Machine-learning estimates, not calculations

Compound & Method & Remark & Result \\
\hline
tetragonal V$_{5}$Si$_{3}$ (100)/cubic Cu (100) & surrogate r²SCAN+rVV10 & - & work of separation (WoS) 3.6 J/m2 \\
Im-3m Na(100) on C2/m CoGe(110) & surrogate r²SCAN+rVV10 & - & work of separation (WoS) 1.5 J/m2 \\
orthorhombic LaRh (010)/hexagonal RhTe (10$\bar{1}$0) & surrogate r²SCAN+rVV10 & - & work of separation (WoS) 1.7 J/m2 \\
Zr-terminated SrZrO$_{3}$ (010) (orthorhombic perovskite type)–Mg (0001) interface & surrogate r²SCAN+rVV10 & this method failed a lab check: a work of adhesion's change between two substrates & interfacial cleavage energy 0.9 J/m2 \\
orthorhombic Sr$_{3}$Sn$_{2}$O$_{7}$ (100)/cubic Co$_{3}$O$_{4}$ (100) & surrogate r²SCAN+rVV10 & - & work of separation (WoS) 2.1 J/m2 \\
trigonal InSiTe$_{3}$ (0001)/cubic Ge (111) & surrogate r²SCAN+rVV10 & - & work of separation (WoS) 0.7 J/m2 \\
cubic ScF$_{3}$ (110)/cubic PbTiO$_{3}$ (100) & surrogate r²SCAN+rVV10 & - & work of separation (WoS) 1.2 J/m2 \\
Pm-3m AuZn(111) on P63/mmc Na3As(0001) & surrogate r²SCAN+rVV10 & this method failed a lab check: work of separation & work of separation (WoS) 1.5 J/m2 \\
cubic LaZn (110)/orthorhombic ZnSiN$_{2}$ (010) & surrogate r²SCAN+rVV10 & this method failed a lab check: work of separation & work of separation (WoS) 2.3 J/m2 \\
PtCoO$_{2}$ (11$\bar{2}$0) (delafossite type)–Sr (111) interface & surrogate r²SCAN+rVV10 & this method has passed no lab check, and failed one on pairs that react & interfacial cleavage energy 2.8 J/m2 \\
I4/mmm WSi2(101) on Fm-3m InTe(110) & surrogate r²SCAN+rVV10 & - & work of separation (WoS) 1.5 J/m2 \\
cubic YB$_{6}$ (111)/rhombohedral CaSnO$_{3}$ (0001) & surrogate r²SCAN+rVV10 & this method failed a lab check: work of separation & work of separation (WoS) 0.8 J/m2 \\
tetragonal VNi$_{3}$ (001)/monoclinic ScTaO$_{4}$ (110) & surrogate r²SCAN+rVV10 & this method failed a lab check: work of separation & work of separation (WoS) 1.8 J/m2 \\
cubic K$_{2}$O (111)/cubic PbSe (111) & surrogate r²SCAN+rVV10 & - & work of separation (WoS) 0.8 J/m2 \\
Pnma SrCO3(100) on P41212 SiO2(101) & surrogate r²SCAN+rVV10 & - & work of separation (WoS) 2.4 J/m2 \\
orthorhombic Zr$_{3}$AlN (001)/cubic LaB$_{6}$ (111) & surrogate r²SCAN+rVV10 & - & work of separation (WoS) 2.2 J/m2 \\